Surrogate-model predictions

crystal & space group & case & method & result \\
\hline
wurtzite AlN & - & complex of Li at an Al site and a Li atom at an interstitial site & surrogate HSE06 & energy lowering upon pairing, Li_Al(0) + Li_i(+1) → Li_Al–Li_i(+1) 0.85 eV \\
2H-WS2 & P63/mmc & Lu on W's site next to interstitial vanadium (V, which isn't a vacancy) & surrogate HSE & binding energy (positive if they attract) (Fermi level at mid-gap) 1.03 eV \\
rock-salt MgO & - & +2 state of Cr atom at an interstitial site & ML-r2SCAN & migration barrier 0.65 eV \\
β-Si3N4 & - & +2 state of Se atom at an interstitial site & ML-estimated r2SCAN & migration barrier 0.27 eV \\